Estimated by a model fitted to DFT

Task: estimate the ML-HSE06 result for the Nb_Al substitutional defect next to one Sn atom in place of a host Al atom in α-Al2O3 (remark: shallow levels aren't counted).
Answer: +2/+1 ionization level above the VBM 4.41 eV

Task: estimate the ML-predicted HSE06 result for the Sc-on-B substitution adjacent to one H atom in an interstitial position in cubic BAs (F-43m).
Answer: energy lowering upon pairing, Sc_B(0) + H_i(-1) → Sc_B–H_i(-1) 0.41 eV

Q: What does ML-estimated HSE06 give for C on Mg's site next to interstitial K in rock-salt MgO?
A: The binding energy (Fermi level at the conduction band's bottom) is 3.07 eV.

Q: What does ML-predicted HSE06 give for Be on In's site next to La on Zn's site in InGaZnO4 (P2/m) (an ordered alloy)?
A: The binding energy of the pair in charge state +2 is 0.37 eV.

Q: What does ML-r2SCAN give for interstitial In carrying total charge +3 in bulk 2H-MoS2?
A: The migration barrier is 1.29 eV.

Task: estimate the estimated HSE06 result for substitutional Li on the Ga site as a nearest neighbour of a single Ga vacancy in monoclinic Ga2O3 (remark: shallow levels aren't counted).
Answer: ε(0/-1) above the valence band maximum 1.77 eV

Q: What does ML-predicted HSE06 give for a single La atom replacing Zr next to the Te_O substitutional defect in monoclinic ZrO2?
A: The binding energy (positive if they attract) (between neutral defects) is 1.81 eV.

Q: What does ML-predicted HSE06 give for the C_Al-Ni_i complex in rhombohedral LaAlO3 (remark: shallow levels aren't counted)?
A: The -2/-3 ionization level above the VBM is 5.22 eV.

Task: estimate the surrogate r2SCAN result for Cd_Ge bound to a nearest-neighbour Ge vacancy with charge -2 in Ge (diamond-cubic).
Answer: migration energy 1.25 eV

Task: estimate the surrogate HSE06 result for the nearest-neighbour pair of a vacant N site and the N monovacancy in α-GaN (remark: shallow levels aren't counted).
Answer: distance of the +2/+1 level below the conduction band 0.8 eV

Q: What does ML-estimated HSE06 give for Cu on Ga's site next to W on Ga's site in zinc-blende GaP?
A: The neutral binding energy is 2.35 eV.

Task: estimate the ML-predicted HSE06 result for the first-neighbour pair formed by a single Na atom replacing Sn and the In-on-Sn substitution in alpha-SnO (P4/nmm).
Answer: binding energy in the neutral charge state 0.14 eV

Q: What does estimated HSE06 give for W on Si's site next to Zn on Si's site in Si-I (remark: shallow levels aren't counted)?
A: The energy of the +1/0 transition above the valence band top is 0.09 eV.

Q: What does ML-estimated HSE06 give for Zr occupying one Hf site immediately neighbouring substitutional P on the O site in monoclinic HfO2 (P21/c) (remark: shallow levels aren't counted)?
A: The transition level for +5/+3 relative to the VBM is 1.91 eV.

Q: What does ML-predicted HSE06 give for the Ti_Si-Fe_i complex in β-Si3N4?
A: The association energy for Ti_Si(0) + Fe_i(0) → Ti_Si–Fe_i(0) is 0.97 eV.

Task: estimate the estimated r2SCAN result for Cu_i(+2) in HfZrO4 (ordered ferroelectric).
Answer: migration energy 1.58 eV

Task: estimate the ML-predicted HSE06 result for the Ca_Zn-Mn_i complex in wurtzite ZnO.
Answer: fixed-charge binding energy (q = 0) 0.14 eV

Q: What does ML-predicted HSE06 give for a complex of P substituting for N and substitutional Zn on the B sublattice in bulk hexagonal BN (remark: shallow levels aren't counted)?
A: The ε(+2/+1) above the valence band maximum is 0.97 eV.

Task: estimate the ML-predicted HSE06 result for a complex of lanthanum in place of one tin atom and yttrium at a tin site in rutile SnO2.
Answer: binding energy (attraction positive) for La_Sn(0) + Y_Sn(-1) → La_Sn–Y_Sn(-1) 0.46 eV

Task: estimate the surrogate r2SCAN result for the -2 state of substitutional Zr on the Be sublattice diffusing with a Be vacancy in wurtzite BeO.
Answer: kinetic barrier to long-range diffusion 2.46 eV

Q: What does ML-HSE06 give for titanium at a silicon site paired with a zirconium atom occupying a carbon site in 4H-SiC (remark: shallow levels aren't counted)?
A: The transition level above valence band (0/-1) is 2.95 eV.

Q: What does surrogate HSE06 give for a single B atom replacing In in the first coordination shell of a single In vacancy in CuAu-I ordered InGaAs2 (an ordered alloy)?
A: The charge-conserving binding energy for B_In(0) + v_In(0) → B_In–v_In(0) is 0.1 eV.

Task: estimate the ML-predicted HSE06 result for Cu on Ga's site next to Ti on Ga's site in zinc-blende GaAs (remark: shallow levels aren't counted).
Answer: energy of the 0/-1 transition above the valence band top 0.22 eV

Q: What does ML-predicted HSE06 give for the Al_Ti-Ge_Ti complex in anatase TiO2 (I41/amd) (remark: shallow levels aren't counted)?
A: The ε(+1/0) − E_V is 0.73 eV.

Task: estimate the surrogate HSE06 result for the Y_Hf-Cl_i pair in hafnon, HfSiO4.
Answer: pair binding energy at total charge +1 1.21 eV

Task: estimate the surrogate HSE06 result for the Cl_i defect directly beside S substituting for N in wurtzite AlN (P63mc).
Answer: energy released by the reaction S_N(+1) + Cl_i(0) → S_N–Cl_i(+1) 0.13 eV

Q: What does ML-HSE06 give for a Li interstitial beside Al on the Cu site in cuprite (Cu2O)?
A: The binding energy (positive if they attract) (Fermi level at the valence band's top) is -2.32 eV.

Q: What does ML-estimated r2SCAN give for interstitially diffusing As with charge +5 in Y3Al5O12 (garnet)?
A: The migration energy is 1.68 eV.

Task: estimate the estimated HSE06 result for the Ga_P-N_P pair in cubic InP (F-43m) (remark: shallow levels aren't counted).
Answer: transition level above valence band (+4/+2) 0.03 eV

Q: What does ML-estimated r2SCAN give for diffusing Ga interstitials carrying total charge +3 in In2O3 (bixbyite)?
A: The migration barrier is 1.02 eV.

Task: estimate the ML-predicted r2SCAN result for Ni(i)^+1 in C (diamond-cubic).
Answer: hopping barrier for long-range diffusion 0.41 eV

Task: estimate the ML-HSE06 result for La replacing a Zn atom next to Ti substituting for Zn in zinc-blende ZnSe (F-43m).
Answer: Fermi-level-dependent binding energy at the conduction band's bottom 0.19 eV